Surrogate-model predictions

ML-r2SCAN+rVV10 predicts that a tetragonal MoO$_{2}$(100)/trigonal SiO$_{2}$(01$\bar{1}$1) junction (remark: this method failed a lab check: work of separation) has a W$_{sep}$ of 1.38 J/m².
ML-r2SCAN+rVV10 gives a Nb(110)/Mg$_{2}$V$_{2}$O$_{7}$(001) junction (remark: this method failed a lab check: work of separation) a W$_{sep}$ of 2.02 J/m².
ML-r2SCAN+rVV10 gives a Sn(101)/Rb$_{2}$CaH$_{4}$(001) junction (remark: this method failed a lab check: work of separation) a W$_{sep}$ of 0.41 J/m².
ML-r2SCAN+rVV10 predicts that Pm-3m HoRh(110) on P6/mmm ThNi2(10-11) has a W$_{sep}$ of 2.78 J/m².
ML-r2SCAN+rVV10 predicts that a ScB$_{12}$(100)/ZnAl$_{2}$S$_{4}$(100) junction (remark: this method failed a lab check: work of separation) has a W$_{sep}$ of 1.22 J/m².
ML-r2SCAN+rVV10 predicts that the Ti-terminated 312 MAX-structured Ti$_{3}$SiC$_{2}$(0001)–La(111) interface (remark: this method has passed no lab check, and failed one on pairs that react) has a W$_{sep}$ of 2.63 J/m².
ML-r2SCAN+rVV10 predicts that a MoP$_{2}$(111)/SrTl(110) junction has a W$_{sep}$ of 1.78 J/m².
ML-r2SCAN+rVV10 gives Fm-3m AcH2(110) on Pm-3m TiRu(100) a W$_{sep}$ of 2.55 J/m².
ML-r2SCAN+rVV10 predicts that Mg(0001) on Sn-ended SrSnO3(010) (orthorhombic perovskite structure) (remark: this method failed a lab check: a work of adhesion's change between two substrates) has a W$_{sep}$ of 2.53 J/m².
ML-r2SCAN+rVV10 gives a TiN(100)/Ca$_{4}$Sb$_{2}$O(001) junction (remark: this method failed a lab check: work of separation) a W$_{sep}$ of 0.68 J/m².
ML-r2SCAN+rVV10 predicts that a CuAlTe$_{2}$(103)/KCl(110) junction has a W$_{sep}$ of 0.26 J/m².
ML-r2SCAN+rVV10 gives a LaMg$_{2}$(111)/Ta(111) junction a W$_{sep}$ of 2.73 J/m².
ML-r2SCAN+rVV10 gives a Nb$_{2}$AlC(0001)/PbTe(100) junction (remark: this method failed a lab check: work of separation) a W$_{sep}$ of 2.51 J/m².
ML-r2SCAN+rVV10 predicts that Fm-3m La(111) on P21/c BaO2H2(001) (remark: this method failed a lab check: work of separation) has a W$_{sep}$ of 1.07 J/m².
ML-r2SCAN+rVV10 predicts that a Hf(0001)/ScGe(001) junction has a W$_{sep}$ of 2.81 J/m².
ML-r2SCAN+rVV10 gives a Cu$_{3}$Au(111)/YH$_{2}$(111) junction a W$_{sep}$ of 1.98 J/m².
ML-r2SCAN+rVV10 predicts that a tetragonal MoO$_{2}$(100)/Pd$_{2}$Si(11$\bar{2}$1) junction has a W$_{sep}$ of 1.5 J/m².
ML-r2SCAN+rVV10 gives a W$_{5}$Si$_{3}$(100)/Os(0001) junction a W$_{sep}$ of 3.61 J/m².
ML-r2SCAN+rVV10 gives a Co$_{2}$MnGa(100)/Al(110) junction a W$_{sep}$ of 4 J/m².
ML-r2SCAN+rVV10 gives R-3m Y2C(0001) on I41/amd NbBO4(100) (remark: this method failed a lab check: work of separation) a W$_{sep}$ of 3.12 J/m².
ML-r2SCAN+rVV10 gives a Ta$_{3}$N$_{5}$(110)/TiO$_{2}$(112) (I4$_{1}$/amd) junction a W$_{sep}$ of 1.31 J/m².
ML-r2SCAN+rVV10 gives I-4 Ti3Ge(101) on Cmc21 Si2N2O(100) (remark: this method failed a lab check: work of separation) a W$_{sep}$ of 3.8 J/m².
ML-r2SCAN+rVV10 gives an Al(111)/InN(0001)A junction (remark: this method failed a lab check: work of separation) a W$_{sep}$ of 2.6 J/m².
ML-r2SCAN+rVV10 predicts that a SrS(100)/Rh$_{2}$S$_{3}$(100) junction has a W$_{sep}$ of 1.14 J/m².